Machine-learning estimates, not calculations

| crystal | theory | remark | W_sep [J/m2] |
|---|---|---|---|
| fluorite-type PtIn2(111) deposited on tetragonal Nb4O5(101) | ML-estimated r2SCAN+rVV10 | - | 1.68 |
| MgF2(101) with a Li(110) overlayer | ML-estimated r2SCAN+rVV10 | this method failed a lab check: a work of adhesion's change between two substrates | 0.74 |
| cubic Nb3Ge(111) deposited on cubic YH2(111) | ML-estimated r2SCAN+rVV10 | - | 2.35 |
| hexagonal BN(0001) deposited on orthorhombic BaZnOS(001) | ML-estimated r2SCAN+rVV10 | - | 0.28 |
| R-3m Ti5Al2C3(0001) on Pca21 ZrO2(100) | ML-estimated r2SCAN+rVV10 | this method failed a lab check: work of separation | 3.33 |
| Pnnm OsSb2(101) on Fm-3m GeTe(100) | ML-estimated r2SCAN+rVV10 | - | 1.27 |
| Pm-3m YAg(111) on Pm-3m Ti3InN(111) | ML-estimated r2SCAN+rVV10 | - | 2.51 |
| Pmmn Cu3Ge(100) on I41/a SrMoO4(101) | ML-estimated r2SCAN+rVV10 | this method failed a lab check: work of separation | 0.48 |
| AlB2-type ThNi2(10-11) deposited on cubic Ge(111) | ML-estimated r2SCAN+rVV10 | this method failed a lab check: work of separation | 2.44 |
| orthorhombic RbO(011) deposited on orthorhombic Sc2S3(001) | ML-estimated r2SCAN+rVV10 | - | 0.65 |
| CuPd(110) on LaGaO3(010) (orthorhombic perovskite structure) | ML-estimated r2SCAN+rVV10 | this method failed a lab check: a work of adhesion's change between two substrates | 1.88 |
| zinc-blende ZnTe(110) deposited on skutterudite IrAs3(110) | ML-estimated r2SCAN+rVV10 | - | 1.05 |
| cubic TaN(100) deposited on tetragonal TmOI(001) | ML-estimated r2SCAN+rVV10 | this method failed a lab check: work of separation | 0.65 |
| orthorhombic BaPd(010) deposited on tetragonal CuAu(110) | ML-estimated r2SCAN+rVV10 | - | 1.57 |
| rhombohedral PdCoO2(01-15) deposited on η′-Cu6Sn5(001) | ML-estimated r2SCAN+rVV10 | - | 2.44 |
| ReB2(11−20) with an Ir(001) overlayer | ML-estimated r2SCAN+rVV10 | this method has passed no lab check, and failed one on pairs that react | 5.8 |
| cubic KCl(100) deposited on anti-Ruddlesden-Popper Ca4P2O(110) | ML-estimated r2SCAN+rVV10 | - | 0.39 |
| bcc K(111) deposited on L10 NbIr(101) | ML-estimated r2SCAN+rVV10 | - | 1.11 |
| MAX-phase V2GaC(0001) deposited on orthorhombic ZrGe2(021) | ML-estimated r2SCAN+rVV10 | - | 3.97 |
| trigonal Ta2C(01-11) deposited on cubic ScPt3(100) | ML-estimated r2SCAN+rVV10 | - | 4.8 |
| P63/mmc GaSe(0001) on P-31m PbSb2O6(10-11) | ML-estimated r2SCAN+rVV10 | - | 0.26 |
| FeB-type ZrGe(010) deposited on bcc K(100) | ML-estimated r2SCAN+rVV10 | - | 0.88 |
| Sc-ended ScB2(0001) with a Zn(0001) overlayer | ML-estimated r2SCAN+rVV10 | this method has passed no lab check, and failed one on pairs that react | 2.42 |
| cubic NaCl(100) deposited on monoclinic Al2O3(100) | ML-estimated r2SCAN+rVV10 | - | 0.3 |